# Output of a DFT surrogate for materials that may not exist

Q: What does ML-r²SCAN give for CrNiPt2 [P4/mmm, No. 123]?
A: The highest plasma frequency is 5.62 eV.

Q: What does ML-r2SCAN shifted to the HSE06 gap give for Li4BaB2N4 [C2/c, No. 15]?
A: The refractive index at long wavelengths is 1.95.

Q: What does ML-r²SCAN give for a neutral calcium-site vacancy in Ca2RbZn2P3 [P6_3/mmc, No. 194] (Ca-rich)?
A: The change of net moment is 0.01 μB.

Q: What does ML-r²SCAN give for Gd2ReB6 [Pm, No. 6]?
A: The vibrational free energy (298 K) is 60 meV/atom.